Estimated by a model fitted to DFT

ML-estimated r²SCAN+rVV10 gives P6/mmm HfB2(0001) on Cmcm CaSO4(001) (remark: this method failed a lab check: work of separation) a work of separation of 0.95 J/m2.